Rough figures, taken from calculations and perturbed at random

Crystal  Space group  Case  Method  Remark  Result
4H-SiC  -  Mg substituting for Si in the first coordination shell of the Be_Si substitutional defect  approximate HSE06  Be_Si–Mg_Si(-4) may not be converged  thermodynamic charge transition level (-3/-4) from the valence band 2.99 eV
alpha-GaN  -  nearest-neighbor pair of interstitial gallium and a scandium atom occupying a gallium site  approximate HSE06  the host may rearrange around Sc_Ga–Ga_i(0)  charge-neutral pair binding energy 0.63 eV
HfSiO4  I41/amd  substitutional La on the Hf site directly beside the B_Si substitutional defect  approximate HSE06  the host may rearrange around B_Si–La_Hf(+1)  stabilization energy of the pair in B_Si(+1) + La_Hf(0) → B_Si–La_Hf(+1) 1.24 eV
monoclinic HfO2  P21/c  nearest-neighbor pair of Ti at a Hf site and a Sr atom occupying a Hf site  approximate HSE06  the host may rearrange around Sr_Hf–Ti_Hf(0)  thermodynamic 0/-2 level above the valence band 1.78 eV
monoclinic Ga2O3  -  In in place of one Ga atom next to an O interstitial  approximate HSE06  -  binding energy when E_F lies at the conduction band's bottom 0.4 eV
ZnTe  F-43m  nearest-neighbour pair of the V_Te defect and a vacant Te site  approximate HSE06  v_Te–v_Te can rearrange into a lower defect; v_Te can rearrange into a lower defect  energy gain upon v_Te(+2) + v_Te(+2) → v_Te–v_Te(+4) -1.07 eV
alpha-Al2O3  R-3c  nearest-neighbor pair of a H_i interstitial and La in place of one Al atom  approximate HSE06  the host may rearrange around La_Al–H_i(+3)  (+3/+2) level measured from the valence band maximum 0.15 eV
SiO2  P3221  S migration by the interstitial mechanism, α-quartz, charge -2  approximate HSE06  -  migration barrier (along [0 0 1]) 0.19 eV
tetragonal SrTiO3  -  S_O–V_O complex [+2]  approximate r2SCAN  -  migration barrier (in all three dimensions) 0.9 eV
wurtzite AlN  -  nearest-neighbor pair of a V_N vacancy and magnesium substituting for aluminum  approximate HSE06  -  transition level above valence band (+1/0) 1.24 eV
Hf0.5Zr0.5O2 in hafnia's polar orthorhombic form, with Hf and Zr in alternate (001) planes  -  Al occupying one Hf site with a single O vacancy as its nearest neighbour  approximate HSE06  -  distance of the +1/0 level below the conduction band 1.91 eV
diamond  -  phosphorus in place of one carbon atom beside a P_C substitution  approximate HSE06  -  defect-pair binding energy for P_C(+1) + P_C(+1) → P_C–P_C(+2) -2.88 eV
GaSb  F-43m  Si_Ga–V_Ga pair [-2], zinc-blende  approximate r2SCAN  -  migration energy (in all three dimensions) 1.69 eV
monoclinic ZrO2  P21/c  Ge on Zr's site next to Sc on Zr's site  approximate HSE06  -  energy of the -1/-3 transition below the conduction band bottom 1.77 eV
silicon  -  Bi on Si's site next to interstitial F  approximate HSE06  -  binding energy at E_F = mid-gap 0.73 eV
zinc-blende GaAs  -  first-neighbour pair formed by a single Cu atom replacing Ga and the In_Ga substitutional defect  approximate HSE06  -  distance of the 0/-1 level below the conduction band 0.89 eV
Y3Al5O12  -  interstitial Zr atoms [+2], garnet  approximate r2SCAN  At the highest saddle the closed shell isn't the lowest electronic state; If the spin changes on the way, to 2 unpaired electrons, the barrier in r2SCAN could be as low as 1.94 eV; If the spin changes on the way, to 2 unpaired electrons, the barrier in HSE06 could be as low as 2.12 eV  hopping barrier for long-range diffusion (in all three dimensions) 2.03 eV
CaF2  Fm-3m  Na-on-Ca substitution next to O occupying one F site  approximate HSE06  -  binding energy of the complex formed via Na_Ca(-1) + O_F(0) → Na_Ca–O_F(-1) -0.16 eV
SiGe, ordered as zinc blende (the real alloy is random)  -  Mn_int in charge state +1, unpaired electrons: 4  approximate r2SCAN  -  rate-limiting migration barrier (in all three dimensions) 0.91 eV
InGaZnO4  P2/m  N on O's site next to a vacancy of Zn, an ordered alloy  approximate HSE06  N_O–v_Zn(+2) can rearrange into a lower defect; the host may rearrange around N_O–v_Zn(+2); N_O–v_Zn can rearrange into a lower defect; N_O(+4) may not be converged  pair binding energy at total charge +2 4.42 eV